Estimated by a model fitted to DFT

P6/mmm ThNi₂(101̄1)/Fd3̄m Ge(111) stack by surrogate r2SCAN+rVV10 (remark: this method failed a lab check: work of separation) → interfacial work of separation 2.44 J/m2
Fm3̄m Ac(111)/I4₁md NbAs(103) stack by surrogate r2SCAN+rVV10 → interfacial work of separation 2.39 J/m2
P6₃/mmc Co(101̄1)/P6₃/mmc K₃Bi(0001) stack by surrogate r2SCAN+rVV10 (remark: this method failed a lab check: work of separation) → interfacial work of separation 0.95 J/m2
Pm3̄n W(110)/I4/mmm OsAl₂(101) stack by surrogate r2SCAN+rVV10 (remark: this method failed a lab check: work of separation) → interfacial work of separation 4.5 J/m2
Fm-3m Cu(111) on Pm-3m SrMg(100) by surrogate r2SCAN+rVV10 → interfacial work of separation 2.08 J/m2
P4₂/n Zr₃Ge(100)/Pnnm CrB₄(100) stack by surrogate r2SCAN+rVV10 → interfacial work of separation 5.39 J/m2
Imma BaAg₂(011)/Pm3̄m SrMg(100) stack by surrogate r2SCAN+rVV10 → interfacial work of separation 1.2 J/m2
Ba(110) deposited on B-terminated AlB₂(0001) (aluminium diboride structure) by surrogate r2SCAN+rVV10 (remark: this method has passed no lab check, and failed one on pairs that react) → interfacial work of separation 2.51 J/m2
I4/mmm In(110) on Fd-3m C(111) by surrogate r2SCAN+rVV10 (remark: this method failed a lab check: work of separation) → interfacial work of separation 2.97 J/m2
Pm3̄m BaMoO₃(100)/F4̄3m LiAlSi(110) stack by surrogate r2SCAN+rVV10 (remark: this method failed a lab check: work of separation) → interfacial work of separation 1.62 J/m2
P6₃/mmc CrSb(101̄0)/P3̄1m CaSb₂O₆(101̄2) stack by surrogate r2SCAN+rVV10 (remark: this method failed a lab check: work of separation) → interfacial work of separation 1.57 J/m2
P3̄m1 Ti₂O(0001)/Im3̄m Li(111) stack by surrogate r2SCAN+rVV10 → interfacial work of separation 3.32 J/m2
P4₁32 Nb₃Al₂C(100)/Fm3̄m Pt(100) stack by surrogate r2SCAN+rVV10 → interfacial work of separation 5.56 J/m2
P6₃/mmc Ti₂GaN(0001)/C2/m Zn₂V₂O₇(110) stack by surrogate r2SCAN+rVV10 (remark: this method failed a lab check: work of separation) → interfacial work of separation 4.27 J/m2
Pbcn Mo2C(101) on Im-3m Na(110) by surrogate r2SCAN+rVV10 → interfacial work of separation 1.45 J/m2
P6₃/mcm Sc₅Ge₃(0001)/I4/mmm MoSi₂(110) stack by surrogate r2SCAN+rVV10 → interfacial work of separation 2.82 J/m2
I4/m Hf₅Te₄(110)/Fd3̄m TiW(110) [bcc (110)] stack by surrogate r2SCAN+rVV10 → interfacial work of separation 2.24 J/m2
F4̄3m Li₂AgSb(100)/Fm3̄m CaTe(100) stack by surrogate r2SCAN+rVV10 → interfacial work of separation 0.93 J/m2
Fm3̄m Au(100)/F4̄3m BN(110) stack by surrogate r2SCAN+rVV10 (remark: this method failed a lab check: work of separation) → interfacial work of separation 0.7 J/m2
C2/m CoGe(110)/R3̄m MoB₂(101̄4) stack by surrogate r2SCAN+rVV10 → interfacial work of separation 3.43 J/m2
P4/mcc TaTe4(110) on Pnma LaGaO3(001) by surrogate r2SCAN+rVV10 (remark: this method failed a lab check: work of separation) → interfacial work of separation 0.34 J/m2
P3̄m1 Ni₂In₃(011̄1)/Fm3̄m TaC(100) stack by surrogate r2SCAN+rVV10 → interfacial work of separation 2.16 J/m2
Fm3̄m Ni(100)/I4/mmm WSi₂(110) stack by surrogate r2SCAN+rVV10 → interfacial work of separation 4.63 J/m2
P6/mmm YCu5(10-10) on P-6m2 TaN(10-10) by surrogate r2SCAN+rVV10 → interfacial work of separation 2.54 J/m2
Fm-3m NdTe(100) on Cmcm CaPtO3(011) by surrogate r2SCAN+rVV10 (remark: this method failed a lab check: work of separation) → interfacial work of separation 2.62 J/m2
P6/mmm ZrB2(11-20) on Im-3m Ta(100) by surrogate r2SCAN+rVV10 → interfacial work of separation 4.5 J/m2
Fm3̄m Pt(111)/R3̄ CaPdF₆(112̄0) stack by surrogate r2SCAN+rVV10 (remark: this method failed a lab check: work of separation) → interfacial work of separation 1.13 J/m2
P3̄m1 ZrS₂(0001)/P4₂/nmc ZrO₂(101) stack by surrogate r2SCAN+rVV10 → interfacial work of separation 0.46 J/m2
P4/mmm MnIr(110)/Pnma IrSi(010) stack by surrogate r2SCAN+rVV10 → interfacial work of separation 4.3 J/m2
R3̄m Bi(0001)/P3̄m1 HfTe₂(0001) stack by surrogate r2SCAN+rVV10 → interfacial work of separation 0.33 J/m2
Cmcm Y3Ge4(001) on P-62m CaP(10-10) by surrogate r2SCAN+rVV10 (remark: this method failed a lab check: work of separation) → interfacial work of separation 1.33 J/m2
Cmcm Hf₃AlN(001)/F4̄3m SiC(100) stack by surrogate r2SCAN+rVV10 (remark: this method failed a lab check: work of separation) → interfacial work of separation 4.99 J/m2